Machine-learning estimates, not calculations

tetragonal AgLaOS(102) covered by PbFCl-type LaSF(001) | ML-r²SCAN+rVV10 | work of separation W_sep 1.23 J/m2
Ce(111) on B-ended ReB2(0001) (rhenium diboride structure) | ML-r²SCAN+rVV10 (remark: this method has passed no lab check, and failed one on pairs that react) | work of separation W_sep 3.74 J/m2
orthorhombic LaRh(001) covered by hexagonal Ti(10-10) | ML-r²SCAN+rVV10 | work of separation W_sep 3.16 J/m2
hexagonal LaZn5(0001) covered by B2 NdCd(110) | ML-r²SCAN+rVV10 | work of separation W_sep 2.27 J/m2
Pm-3m LaSn3(100) on Im-3m Na(100) | ML-r²SCAN+rVV10 | work of separation W_sep 0.93 J/m2
cubic Si(111) covered by orthorhombic Cr3C2(001) | ML-r²SCAN+rVV10 (remark: this method failed a lab check: work of separation) | work of separation W_sep 3.37 J/m2
Fm-3m TaN(100) on C2/m CuAl(11-2) | ML-r²SCAN+rVV10 | work of separation W_sep 2 J/m2
cubic CaF2(111) covered by rhombohedral Pt2Te3(0001) | ML-r²SCAN+rVV10 (remark: this method failed a lab check: work of separation) | work of separation W_sep 0.28 J/m2
cubic CsCl(100) covered by cubic Si(100) | ML-r²SCAN+rVV10 | work of separation W_sep 0.59 J/m2
I4/mmm XeF2(101) on Fm-3m SrS(100) | ML-r²SCAN+rVV10 | work of separation W_sep 0.65 J/m2
body-centered cubic Nb(110) covered by trigonal Ti2O(0001) | ML-r²SCAN+rVV10 | work of separation W_sep 4.44 J/m2
orthorhombic Ca2Sn(001) covered by orthorhombic AlGaN2(010) [wurtzite (10-10)] | ML-r²SCAN+rVV10 | work of separation W_sep 1.69 J/m2
orthorhombic YSi(010) covered by rhombohedral Ni3S2(10-11) | ML-r²SCAN+rVV10 | work of separation W_sep 2.11 J/m2
I41md NbAs(103) on P-6m2 MoC(10-10) | ML-r²SCAN+rVV10 | work of separation W_sep 2.37 J/m2
C49-structured HfSi2(111)–Al3Sc(111) interface | ML-r²SCAN+rVV10 (remark: this method has passed no lab check, and failed one on pairs that react) | work of separation W_sep 2.34 J/m2
hexagonal Nb2AlC(0001) covered by tetragonal ZrH2(101) | ML-r²SCAN+rVV10 | work of separation W_sep 3.33 J/m2